crystal, theory, result
LuVO₄(100) with an AgCu₂PS₄(010) overlayer, ML-r2SCAN+rVV10 with HSE06 band edges, valence-band edge of AgCu₂PS₄ above that of LuVO₄ 2.86 eV
HgCdO₂(11-1) with an InGaSb₂(100) [zincblende (110)] overlayer, ML-r2SCAN+rVV10 with HSE06 band edges, valence-band edge of InGaSb₂ above that of HgCdO₂ 1.89 eV